Properties predicted by machine learning for known or invented materials (not simulated directly)

Zn6BrN3F2 (#2) by ML-r2SCAN meta-GGA (remark: without LO-TO splitting) → highest zone-center phonon 707 cm-1
Ba2Mg4ZnO7 (#2) by ML-r²SCANh (remark: without LO-TO splitting) → highest zone-center phonon 676 cm-1
LaN2F3 (#11) by ML-r²SCAN+rVV10 (remark: without LO-TO splitting) → highest zone-center phonon 2504 cm-1
Pr6N3S4Br (#62) by ML-HSEsol (remark: without LO-TO splitting) → highest zone-center phonon 641 cm-1